Machine-learning estimates, not calculations

We ran surrogate r²SCAN+rVV10 on a film of Pt<sub>2</sub>Ge(10-11) on RhSi(100) and found that its work of separation is 2.87 J/m².
We ran surrogate r²SCAN+rVV10 on P-3m1 SrZn2P2(0001) on F-43m BeS(111)A and found that its work of separation is 0.6 J/m².
When a film of La<sub>2</sub>Sn<sub>2</sub>O<sub>7</sub>(100) on KBr(100) is calculated with surrogate r²SCAN+rVV10, the work of separation is 0.34 J/m².
When a film of AuSn<sub>4</sub>(110) on SnO<sub>2</sub>(110) is calculated with surrogate r²SCAN+rVV10 (remark: this method failed a lab check: work of separation), the work of separation is 1.18 J/m².
When a film of Nb<sub>2</sub>GaC(0001) on SrHg(111) is calculated with surrogate r²SCAN+rVV10, the work of separation is 2.38 J/m².
We ran surrogate r²SCAN+rVV10 on a film of CrSb(10-10) on Co<sub>2</sub>Si(101) and found that its work of separation is 2.8 J/m².
When P21/m TiS3(10-1) on Ibam Ba2ZnAs2(010) is calculated with surrogate r²SCAN+rVV10, the work of separation is 0.7 J/m².
When a film of tetragonal MoO<sub>2</sub>(101) on Er<sub>2</sub>O<sub>2</sub>Se(01-11) is calculated with surrogate r²SCAN+rVV10 (remark: this method failed a lab check: work of separation), the work of separation is 1.35 J/m².
When P63/mmc La(0001) on Fm-3m LaH2(110) is calculated with surrogate r²SCAN+rVV10, the work of separation is 1.52 J/m².
When the Sr-terminated SrZrO<sub>3</sub>(101)–La(111) interface is calculated with surrogate r²SCAN+rVV10 (remark: this method failed a lab check: a work of adhesion's change between two substrates), the work of separation is 1.29 J/m².
When Pm-3m TbZn(110) on P63/mmc Pt2Si3(0001) is calculated with surrogate r²SCAN+rVV10, the work of separation is 2.92 J/m².
We ran surrogate r²SCAN+rVV10 on a film of Pd<sub>3</sub>S(001) on IrO<sub>2</sub>(110) and found that its work of separation is 1.87 J/m².
When a film of α-W(110) on TiGa<sub>3</sub>(101) is calculated with surrogate r²SCAN+rVV10, the work of separation is 3.94 J/m².
When a film of Ir<sub>2</sub>Si(001) on MgSe(100) is calculated with surrogate r²SCAN+rVV10 (remark: this method failed a lab check: work of separation), the work of separation is 1.17 J/m².
We ran surrogate r²SCAN+rVV10 on a film of TaC(100) on RuTe<sub>2</sub>(100) (remark: this method failed a lab check: work of separation) and found that its work of separation is 1.17 J/m².
When a film of InSe(0001) [P6<sub>3</sub>/mmc] on Ag<sub>2</sub>BaSnS<sub>4</sub>(100) is calculated with surrogate r²SCAN+rVV10, the work of separation is 0.25 J/m².
We ran surrogate r²SCAN+rVV10 on a film of Ti<sub>6</sub>Ge<sub>5</sub>(110) on NdHg(111) and found that its work of separation is 2.48 J/m².
We ran surrogate r²SCAN+rVV10 on Fd-3m MgCu2(100) on P42/mnm SnO2(100) (remark: this method failed a lab check: work of separation) and found that its work of separation is 2.64 J/m².
When a film of AlInAs<sub>2</sub>(001) [zincblende (100)] on cubic CdS(100) is calculated with surrogate r²SCAN+rVV10, the work of separation is 1.76 J/m².
When the PtCoO<sub>2</sub>(11−20)–Sb(0001) interface is calculated with surrogate r²SCAN+rVV10 (remark: this method has passed no lab check, and failed one on pairs that react), the work of separation is 1.42 J/m².
We ran surrogate r²SCAN+rVV10 on a film of Ir(110) on Zn<sub>3</sub>Mo<sub>2</sub>O<sub>9</sub>(001) (remark: this method failed a lab check: work of separation) and found that its work of separation is 1.63 J/m².
We ran surrogate r²SCAN+rVV10 on a film of V<sub>3</sub>Sb(110) on HfIr<sub>3</sub>(111) and found that its work of separation is 5.31 J/m².
When a film of Ti<sub>2</sub>O(01-11) on tetragonal BaTiO<sub>3</sub>(100) is calculated with surrogate r²SCAN+rVV10 (remark: this method failed a lab check: work of separation), the work of separation is 2.84 J/m².
We ran surrogate r²SCAN+rVV10 on a film of Pd(111) on Al(110) and found that its work of separation is 4.24 J/m².
We ran surrogate r²SCAN+rVV10 on a film of Ba<sub>3</sub>SnO(110) on SrGa<sub>4</sub>O<sub>7</sub>(001) (remark: this method failed a lab check: work of separation) and found that its work of separation is 1.22 J/m².
We ran surrogate r²SCAN+rVV10 on P6/mmm CoSn(10-10) on Cmcm V2B3(010) and found that its work of separation is 3.78 J/m².
We ran surrogate r²SCAN+rVV10 on a film of PdS(001) on Te<sub>2</sub>SO<sub>7</sub>(010) and found that its work of separation is 0.24 J/m².
We ran surrogate r²SCAN+rVV10 on a film of TlCl(110) on HfO<sub>2</sub>(010) [Pbca] and found that its work of separation is 1.04 J/m².
We ran surrogate r²SCAN+rVV10 on the Al-terminated Ti<sub>2</sub>AlC(0001)–Ce(001) interface (remark: this method has passed no lab check, and failed one on pairs that react) and found that its work of separation is 2.43 J/m².
We ran surrogate r²SCAN+rVV10 on a film of Hf<sub>2</sub>Ge(211) on WS<sub>2</sub>(0001) (remark: this method failed a lab check: work of separation) and found that its work of separation is 0.82 J/m².
When Pd(001) on B-ended MoB2(0001) (rhombohedral MoB2 structure) is calculated with surrogate r²SCAN+rVV10 (remark: this method has passed no lab check, and failed one on pairs that react), the work of separation is 4.14 J/m².
When Fd-3m LaNi2(111) on Cmcm BaPd(010) is calculated with surrogate r²SCAN+rVV10, the work of separation is 1.22 J/m².